Rough figures, taken from calculations and perturbed at random.

At the approximate PBE0 level, the transition level ε(2-/0) measured from the VBM for the Ti$_{Hf}$–Mg$_{Hf}$ complex in ordered Hf$_{0.5}$Zr$_{0.5}$O$_{2}$ (Pc, an ordered alloy) is 2.3 eV.
Here the transition level ε(1-/0) measured from the VBM for Nb on Mo's site next to a vacancy of Mo in 2H-MoS2 (P63/mmc) is given by approximate r²SCAN as about -0.21 eV.
In the approximate r²SCAN description of Hf on Al's site next to La on Al's site in α-Al2O3 (R-3c), the transition level ε(1-/0) measured from the VBM is about 6.20 eV.
In the case of Ga on Al's site next to Mg on Al's site in theta-Al2O3 (C2/m), the transition level ε(0/1+) measured from the VBM from approximate PBE0 is about 0.44 eV.
Question: For the La$_{Zr}$–C$_{O}$ complex in monoclinic zirconia, what is the transition level ε(1-/0) measured from the VBM in approximate PBE0? Answer: 3.03 eV.
For the Ti$_{Al}$–Ge$_{Al}$ complex in wurtzite aluminum nitride (P6$_{3}$mc), the transition level ε(1+/2+) measured from the VBM expected from approximate HSE is about 3.3 eV.
Q: What is the approximate PBE0 transition level ε(1+/3+) measured from the VBM for the Hf$_{Al}$–C$_{N}$ complex in wurtzite aluminum nitride (P6$_{3}$mc)? A: about 0.1 eV.
Property: transition level ε(3-/2-) measured from the VBM; system: the La$_{Al}$–C$_{Al}$ complex in α-alumina (remark: C_Al–La_Al(-3) has rearranged away from the named sites); approximate r²SCAN value: about 5.2 eV.
The approximate HSE value of the transition level ε(1+/2+) measured from the VBM for the Zr$_{Ga}$–Li$_{Ga}$ complex in β-gallium oxide is about 0.82 eV.
We consider the C$_{N}$–Al$_{Si}$ complex in disilicon dinitride oxide (Cmc2$_{1}$), for which the approximate r²SCAN transition level ε(1-/0) measured from the VBM is about 0.64 eV.
With exchange and correlation described by approximate HSE, the transition level ε(4-/3-) measured from the VBM for the V$_{Ga}$–Zn$_{Ga}$ complex in IGZO (P2/m, an ordered alloy) (remark: Zn_Ga–v_Ga(-4) may not be converged) is about 1.92 eV.
For the Si$_{La}$–N$_{O}$ complex in A-type lanthanum oxide, we find the approximate r²SCAN transition level ε(0/2+) measured from the VBM to be about 1.7 eV.
For the Be$_{C}$–As$_{C}$ complex in carbon (Fd$\bar{3}$m), the transition level ε(0/1+) measured from the VBM expected from approximate HSE is about 2.0 eV.
